Machine-learning estimates, not calculations

hcp titanium, diffusion of the As_Ti-V_Ti complex / ML-predicted r²SCAN / migration barrier 1 eV
β-gallium sesquioxide, diffusion of interstitial I, q = +1 / estimated HSE06 / migration barrier 0.35 eV
rock-salt titanium(III) nitride, diffusion of the Bi_Ti-V_Ti complex / ML-predicted r²SCAN / migration barrier 4.3 eV
rutile germanium(IV) oxide, diffusion of interstitial Br, q = -1 / ML-estimated r²SCAN / migration barrier 0.45 eV
cuprite red copper oxide, diffusion of interstitial Si, q = +2 / estimated r²SCAN / migration barrier 0.78 eV
zinc-blende gallium monophosphide, diffusion of interstitial Na, q = +1 / ML-r²SCAN / migration barrier 1.02 eV
YF3 [Pnma], Se migration by the vacancy mechanism, orthorhombic, on F's site, paired with a vacancy of F, charge 0 / ML-predicted r²SCAN / migration barrier 1.44 eV
ZnSe [F-43m], Ga migration by the interstitial mechanism, zinc-blende, charge +3 / surrogate HSE06 / migration barrier 1.27 eV